# Neural-network predictions for real and hypothetical materials (not calculations)

According to ML-r²SCAN+rVV10 with HSE06 band edges, monolayer PtSe2 contacted by Re(10-10) (remark: this method failed a lab check) has a barrier height ΦBn of 1.52 eV.
According to ML-r2SCAN, calcium gallate (space group P212121) (evaluated at temperature T = 300 K) has a κ_lat without phonon-isotope scattering of 3.3 W/mK.
According to ML-r²SCAN with HSE06 band edges, the TiGa3/Si(100) metal-semiconductor junction, with interfacial La (remark: this method failed a lab check) has a barrier height ΦBn of 0.24 eV.
At the ML-r2SCAN level, Ba2(SO4)F2 (space group Pma2) (evaluated at temperature T = 300 K) shows a κ_lat without phonon-isotope scattering of 1.01 W/mK.
At the ML-r2SCAN level, Cs3Tl(SeO3)2 (space group P-3m1) shows a mh of 1.15 m_e.
At the ML-r2SCAN level, Li3Sc2AlS6 (space group C2/m) shows a formation energy from the elements of -1.80 eV/atom.
At the ML-r²SCAN+rVV10 level, Pb(111) in contact with MoO2(100) (tugarinovite type) (remark: this method failed a lab check) shows a work of interfacial separation per unit area of 0.71 J/m^2.
According to ML-r2SCAN, RhSb on In2AsP(110) has an energy per unit interface area of 0.61 J/m^2.
At the ML-r2SCAN level, the HfO2–Mo3Ta interface, interfacial oxygen 4.5 nm⁻² (remark: a learned potential made the glass; this method failed a lab check) shows an EWF of 4.13 eV.
According to ML-r2SCAN, melt-quenched amorphous Si-La-P-O (cation ratio Si:La:P = 55:28:17) (remark: a learned potential made the glass) has an ε(0) of 8.6.
According to ML-r²SCAN+rVV10, Cs2Ca6ThAs2Br10Cl2 (space group P21/c) (remark: without LO-TO splitting) has an ω_max(Γ) of 285 cm^-1.
At the ML-r2SCAN level, CaNi4GeP2 (space group P4/mmm) shows a plasma energy of 4.67 eV.
At the ML-r2SCAN level, K2Ca2La3Sm3O12 (space group C2/c) shows a shear elastic modulus of 44.0 GPa.
At the ML-r2SCAN level, V_Sn (q = 0) in LuRu4Sn6 (space group I-42m) (Sn-rich growth conditions) shows a defect formation enthalpy ΔHf of 2.85 eV.
According to ML-evGW0, GSAG (Gd3Sc2Al3O12) has an estimated band gap Eg of 7.14 eV.
At the ML-HSE06 level, a LiCuZr2F11(011) slab (space group P-1) (from the bulk band edges) shows an ionization potential (IP) of 10.08 eV.
According to ML-r2SCAN, Y15Al7Cr (space group C2/m) has a plasma energy of 1.35 eV.
According to ML-r²SCAN+U and HSE06, Lu4Co8CuPb3O16 (space group P-42m) has a static relative permittivity of 18.3.
At the ML-PBE0 level, RbHf2As3O12 (space group R-3c) shows a formation energy from the elements of -2.23 eV/atom.
At the ML-r²SCAN+rVV10 level, melt-quenched amorphous Hf30.1Ba11.7O30.8N27.4 (remark: a learned potential made the glass) shows a mass density ρm of 8.22 g cm⁻³.
According to ML-r2SCAN, Sr6As3N (space group R-3c) has an incompressibility of 39.2 GPa.
At the ML-HSE06+SOC level, the In0.3125Ga0.6875As0.4375P0.5625–Zn0.6875Cd0.1875Mg0.125S0.75Te0.25 heterointerface, strained to GaAs (001) (remark: this method failed a lab check) shows a valence band offset Ev(In0.3125Ga0.6875As0.4375P0.5625) − Ev(Zn0.6875Cd0.1875Mg0.125S0.75Te0.25) of 0.53 eV.
At the ML-r²SCAN+rVV10 level, BaMnZnSnS4 (space group Cmcm) (at 300 K) shows a κ_lat without phonon-isotope scattering of 1.13 W/mK.
According to ML-r2SCAN, the VPt3/β-Ga2O3(100) metal-semiconductor junction has an energy per unit interface area of 1.74 J/m^2.
According to ML-HSE06+SOC, Cs2NaRh(CN)6 (space group P21/c) has a CBM effective mass of 11.9 m_e.
At the ML-r2SCAN level, CaScSiBO6 (space group P21/c) shows a r2SCAN electronic dielectric constant of 3.22.
According to ML-r²SCAN with HSE06's shift, amorphous Te62Ba32W6 oxide (remark: a learned potential made the glass; this method failed a lab check) has an estimated Tauc-plot optical bandgap of 3.83 eV.
According to ML-r²SCAN+rVV10 with HSE06 band edges, Fm-3m DyH2(111) on P-43m Cu3VS4(110) (remark: this method failed a lab check; 4f levels left out) has a barrier height ΦBn of 0.47 eV.
At the ML model of a dielectric-dependent hybrid+SOC level, the β-Ga2O3–β-AlGaO3 heterointerface, strained to β-Al1.25Ga0.75O3 (010) (remark: this method failed a lab check) shows a valence band offset Ev(β-Ga2O3) − Ev(β-AlGaO3) of 0.02 eV.
According to ML-r²SCAN on a learned potential's paths, Ca vacancy hopping in pyrochlore calcium pyrotantalate (ion charge: 2, path: the easiest) has a migration barrier of 2.10 eV.
According to ML-r2SCAN, a ZnSiWO6(2-1-12) slab (space group P312) has a specific surface energy of 0.75 J/m^2.
At the ML-r2SCAN level, SrCdSe2 (space group Fm-3m) (remark: without LO-TO splitting) shows an ω_max(Γ) of 154 cm^-1.